topaz (Al2SiO4F2), (011) facet, from the bulk band edges by ML-r2SCAN => E_vac − E_VBM 9.8 eV
(102)-oriented Cd2SSe surface [I-42d], from the bulk band edges by ML-HSE06 => E_vac − E_VBM 6.5 eV
(100)-oriented V3SbO10 surface [P1], from the bulk band edges by ML-r2SCAN => E_vac − E_VBM 8.5 eV
(110)-oriented Pb2ThHfS6 surface [P2_1/c], from the bulk band edges by ML-r²SCAN+rVV10 => E_vac − E_VBM 5.8 eV
(001)-oriented CsTaAs2 surface [I-42d], from the bulk band edges by ML-HSE06 => E_vac − E_VBM 3.5 eV
(001)-oriented KNaYNbO5 surface [P4/nmm], from the bulk band edges by ML-r2SCAN => E_vac − E_VBM 4.2 eV
(112)-oriented tetragonal Sr2ZnMoO6 surface, from the bulk band edges by ML-HSE06 => E_vac − E_VBM 7.3 eV
Mg3NbO5 [P1], (100) surface, from the bulk band edges by ML-r2SCAN => E_vac − E_VBM 2.9 eV
(112)-oriented CoTaO4 surface [I4_1md], from the bulk band edges by ML-r2SCAN => E_vac − E_VBM 7.4 eV
CeY3Se3S3 [P21/m], (30-1) surface, from the bulk band edges by ML-r2SCAN => E_vac − E_VBM 4.9 eV
(113)-oriented Lu2Hf2O7 surface [Fmm2], from the bulk band edges by ML-r2SCAN => E_vac − E_VBM 6.5 eV
(100)-oriented TmAl2P5N2 surface [F-43m], from the bulk band edges by ML-r²SCAN+rVV10 (remark: 4f levels left out) => E_vac − E_VBM 4.9 eV
LaNO4 [I41/amd], (110) surface, from the bulk band edges by ML-r2SCAN => E_vac − E_VBM 7.5 eV
(101)-oriented Na3AsS4 surface [P-42_1c], from the bulk band edges by ML-r2SCAN => E_vac − E_VBM 4.8 eV
(01-1)-oriented SnTePSe6 surface [P-1], from the bulk band edges by ML-r²SCAN+rVV10 => E_vac − E_VBM 5.6 eV
(101)-oriented KBiMgSe3 surface [P2_1/m], from the bulk band edges by ML-HSE06 => E_vac − E_VBM 5.1 eV